Formula, Symmetry, Case, Functional, Result
Fe3RhB2, P-1, (001) surface, ML-r2SCAN meta-GGA, r²SCAN adsorption energy of O -0.7 eV
orthorhombic Cu5PtMg6(010) surface, "Cmmm, #65", -, ML-RPBE, O adsorption energy (RPBE) -0.9 eV
tetragonal Bi2AgY(001) surface, "P4/nmm, #129", -, ML-RPBE, H adsorption energy (RPBE) 0.2 eV
monoclinic In2Er6Ta6Mg4C9(001) surface, "C2/m, #12", -, an ML model of the study of adsorption in HSE06+D4 (starting from r²SCAN's structures), chlorine adsorption energy E_ads at the HSE06-D4 level -2.2 eV
orthorhombic PtTe5(010) surface, "Cmmm, #65", -, ML-RPBE, N adsorption energy (RPBE) 2.4 eV
GdIrO4, Cmmm, (010) surface, ML-RPBE, H adsorption energy (RPBE) -0.9 eV
NbTeS, R3m, (11-20) surface, an ML model of the study of adsorption in HSE06+D4 (starting from r²SCAN's structures), adsorption energy E_ads of CO calculated using HSE06 with the D4 dispersion correction -1.4 eV
orthorhombic PbPd2Rh2FeRu2(001) surface, "Pmmn, #59", -, ML-r2SCAN meta-GGA, r²SCAN adsorption energy of H -0.3 eV
tetragonal CaRb2O2(001) surface, "I4/mmm, #139", -, an ML model of the study of adsorption in HSE06+D4 (starting from r²SCAN's structures), hydrogen adsorption energy E_ads at the HSE06-D4 level 0.2 eV
triclinic Rh5MoB6O18(11-1) surface, "P-1, #2", -, ML-r2SCAN meta-GGA, r2SCAN E_ad(NH3) -2.2 eV
trigonal Pt3CoLu2(01-11) surface, "P-3m1, #164", -, ML-RPBE, O adsorption energy (RPBE) -1.0 eV
rhombohedral Sn3Co4Al3Te9(01-18) surface, "R-3m, #166", -, an ML model of the study of adsorption in HSE06+D4 (starting from r²SCAN+rVV10's structures), oxygen adsorption energy E_ads at the HSE06-D4 level -0.3 eV
hexagonal Sc3PbN2(11-24) surface, "P63/mmc, #194", -, an ML model of the study of adsorption in HSE06 (starting from r²SCAN's structures), DFT-HSE06 adsorption energy of atomic fluorine -2.8 eV
tetragonal HgEu2Li(201) surface, "P4/mmm, #123", -, ML-RPBE, *CO adsorption energy ΔE from RPBE -1.0 eV
triclinic Au12Pd3Al14Ta4Sc3(-112) surface, "P-1, #2", -, an ML model of the study of adsorption in HSE06+D4 (starting from r²SCAN+rVV10's structures), sulfur adsorption energy E_ads at the HSE06-D4 level -2.7 eV
monoclinic VMnLi2Se4(10-1) surface, "P2/m, #10", -, ML-RPBE, *OH adsorption energy ΔE from RPBE 0.5 eV
UPdSn, P63/mmc, (10-10) surface, ML-RPBE, H adsorption energy (RPBE) -0.2 eV
hexagonal Hf3GeC2(10-11) surface, "P63/mmc, #194", -, an ML model of the study of adsorption in HSE06 (starting from r²SCAN's structures), E_ads of OH (HSE06) -2.0 eV
rhombohedral Mg6Co3Se2(0001) surface, "R-3, #148", -, ML-r2SCAN meta-GGA, r2SCAN E_ad(CO) -1.2 eV
CuCo2S4, Fd-3m, (100) surface, ML-r2SCAN meta-GGA, r²SCAN adsorption energy of N 1.4 eV
Ti3ZnN, P-6m2, (11-20) surface, ML-r2SCAN meta-GGA, r2SCAN E_ad(HCOO) -3.9 eV
orthorhombic Ru2Er3Ge2Sb(010) surface, "Cmcm, #63", -, ML-r2SCAN meta-GGA, r²SCAN adsorption energy of N -1.0 eV
TaMnO3, P63cm, (11-20) surface, ML-RPBE, Cl adsorption energy (RPBE) -1.3 eV
AcP2, I41/amd, (105) surface, ML-r2SCAN meta-GGA, r²SCAN adsorption energy of Cl -2.0 eV
tetragonal Sn4RuSc(001) surface, "I4/mcm, #140", -, ML-RPBE, *OH adsorption energy ΔE from RPBE -0.9 eV
monoclinic barium germanate(100) surface, "P21/c, #14", -, an ML model of the study of adsorption in HSE06+D4 (starting from r²SCAN's structures), fluorine adsorption energy E_ads at the HSE06-D4 level 1.4 eV
orthorhombic IrSn2O6(010) surface, "Cmmm, #65", -, ML-r2SCAN meta-GGA, r²SCAN adsorption energy of Cl 0.2 eV
Sc9Hf4Ga7C16, R3m, (0001) surface, ML-RPBE, *OH adsorption energy ΔE from RPBE -0.3 eV
NZP-type KZr2As3O12(01-12) surface, -, -, ML-RPBE, H adsorption energy (RPBE) 0.3 eV
monoclinic Ga4Pt7Y3(112) surface, "C2/m, #12", -, ML-r2SCAN meta-GGA, r²SCAN adsorption energy of F -1.8 eV
Y2Ni12Si7, P-6, (10-10) surface, ML-r2SCAN meta-GGA, r²SCAN adsorption energy of H -0.8 eV
Ta3GeC, Cmcm, (023) surface, ML-RPBE, H adsorption energy (RPBE) -0.8 eV